Machine-learned estimates follow: all values approximate what the named method would give, and none is a calculation or measurement. Some random noise has been added.

Result for As on Ga's site next to Si on P's site in zinc-blende GaP (F-43m), estimated DFT-HSE06 level, E_bind (neutral pair from neutral constituents, positive means attraction): 2.69 eV.
This section concerns the C-Au pair (C_{i}–Au_{i}) in rutile germanium dioxide (P42/mnm), whose binding energy (positive if they attract) (between neutral defects) in estimated DFT-HSE06 is about 1.2 eV.
If you need the pair binding energy for neutral defects (isolated defects minus complex) for Cu on Ce's site next to interstitial B in fluorite CeO2, estimated DFT-HSE06 gives 5.10 eV.
The estimated DFT-r2SCAN result for the relaxed separation energy per unit area of the interface between Cr(110) and rock salt-type TiN(110) containing 6.6 atoms of F per square nanometre (remark: not checked against measurements) is 0.7 J m-2.
We report the estimated DFT-HSE06 binding energy (drop in energy from two distant neutral defects to one neutral pair) for an extra Al atom on the monolayer and one Y atom in place of a host Mo atom on neighbouring sites in monolayer MoS2 as about 2.5 eV.
Q: What is the estimated DFT-HSE06 complex binding energy for neutral defects (energy cost of separating the pair) for the $\mathrm{Ag_{Sc}}$–$\mathrm{Ni_{i}}$ center in C-type Sc$_{2}$O$_{3}$? A: 5.1 eV.
In estimated DFT-r2SCAN, the relaxed work of separation (impurity left on the energetically preferred surface) associated with the Fe(110)/Co2Si-type Ni2Si(210) junction incorporating Zr at an areal density of 3.2 nm^-2 (remark: not checked against measurements) is 3.2 J m-2.
Density functional theory with estimated DFT-HSE06 puts the binding energy of the complex (neutral pair from neutral constituents, positive means attraction) for a niobium dopant on a germanium site neighboring the lithium interstitial in zinc-blende SiGe (an ordered alloy) at about 1.2 eV.
For one Re atom in place of a host W atom as a nearest neighbour of an added Ti atom on top of the layer in monolayer WS2, we find the estimated DFT-HSE06 neutral-pair binding energy to be 2.1 eV.
Turning to a cadmium–chromium defect pair (Cd_Hf–Cr_Hf) in hafnia (Pca21), the estimated DFT-HSE06 binding energy of the complex (neutral pair from neutral constituents, isolated defects minus complex) amounts to 1.39 eV.
Note on the P_{Zn}–Taᵢ center in wurtzite ZnO (P6₃mc, No. 186): binding energy (positive if they attract) (between neutral defects) with estimated DFT-HSE06 is 2.50 eV.
